Surrogate-model predictions

| Compound | Symmetry | Case | Method | Result |
|---|---|---|---|---|
| ferroelectric orthorhombic hafnium(IV) oxide | - | Cu interstitial adjacent to an O monovacancy | surrogate HSE06 hybrid DFT | association energy (V_O′ + Cu_i′ -> (V_O-Cu_i)′′, positive if bound) 1.38 eV |
| α-aluminum(III) oxide | R-3c | Mn incorporated on the Al sublattice adjacent to As incorporated on the O sublattice | ML-estimated HSE06 hybrid DFT | association energy (neutral defects, positive if bound) 1.57 eV |
| beta-gallium sesquioxide | C2/m | W incorporated on the Ga sublattice adjacent to Al incorporated on the Ga sublattice | surrogate HSE06 hybrid DFT | association energy (Fermi level at the conduction band minimum, positive if bound) -0.04 eV |
| bixbyite diindium trioxide | - | K interstitial adjacent to Cu incorporated on the In sublattice | ML-HSE06 hybrid DFT | association energy (Cu_In^• + K_i^• -> (Cu_In-K_i)^••, positive if bound) 0.08 eV |
| diamond-cubic Ge | Fd-3m | N on Ge's site next to interstitial Cu | ML-estimated HSE06 hybrid DFT | association energy (N_Ge′ + Cu_i^• -> (N_Ge-Cu_i)^×, positive if bound) 1.11 eV |
| 4H-carborundum | P6_3mc | Cl interstitial adjacent to S incorporated on the C sublattice | ML-estimated HSE06 hybrid DFT | association energy (S_C^• + Cl_i′ -> (S_C-Cl_i)^×, positive if bound) 0.89 eV |
| monoclinic ZrO2 | P21/c | Ag on Zr's site next to Nb on Zr's site | ML-HSE06 hybrid DFT | association energy (Ag_Zr′′′ + Nb_Zr^• -> (Ag_Zr-Nb_Zr)′′, positive if bound) 0.82 eV |
| cubic scandium sesquioxide | Ia-3 | Zn incorporated on the Sc sublattice adjacent to B incorporated on the Sc sublattice | ML-estimated HSE06 hybrid DFT | association energy (B_Sc^× + Zn_Sc′ -> (B_Sc-Zn_Sc)′, positive if bound) 0.42 eV |
| romarchite (tin(II) oxide) | - | C interstitial adjacent to C incorporated on the O sublattice | ML-predicted HSE06 hybrid DFT | association energy (neutral defects, positive if bound) 1.45 eV |
| zinc monoselenide (ZnSe) | - | Se monovacancy adjacent to Fe incorporated on the Zn sublattice | estimated HSE06 hybrid DFT | association energy (neutral defects, positive if bound) 0.46 eV |
| gallium monophosphide (GaP) | - | vanadium interstitial adjacent to a P monovacancy | ML-HSE06 hybrid DFT | association energy (Fermi level in the middle of the gap, positive if bound) 2.07 eV |
| gallium monoarsenide (GaAs) | - | O incorporated on the As sublattice adjacent to O incorporated on the As sublattice | surrogate HSE06 hybrid DFT | association energy (Fermi level in the middle of the gap, positive if bound) 0.56 eV |
| hexagonal lanthanum sesquioxide | - | Sr incorporated on the La sublattice adjacent to C incorporated on the O sublattice | estimated HSE06 hybrid DFT | association energy (C_O^•••••• + Sr_La′ -> (C_O-Sr_La)^•••••, positive if bound) 1.2 eV |
| indium monophosphide (InP) | - | vanadium interstitial adjacent to Y incorporated on the In sublattice | ML-HSE06 hybrid DFT | association energy (Y_In^× + vanadium_i^• -> (Y_In-vanadium_i)^•, positive if bound) 0.24 eV |
| gallium mononitride (GaN) | - | Sr incorporated on the Ga sublattice adjacent to K incorporated on the Ga sublattice | estimated HSE06 hybrid DFT | association energy (K_Ga^× + Sr_Ga^× -> (K_Ga-Sr_Ga)^×, positive if bound) 1.04 eV |
| tetragonal SrTiO3 | I4/mcm | Hf on Ti's site next to interstitial F | estimated HSE06 hybrid DFT | association energy (Hf_Ti^× + F_i′ -> (Hf_Ti-F_i)′, positive if bound) 0.02 eV |